a-Ni–Y–B (58 at.% Ni, 17 at.% Y and 25 at.% B); ML-DFT (r2SCAN) (remark: a learned potential made the glass; the modulus is about 15% above a fully relaxed glass's); Young's modulus: 113 GPa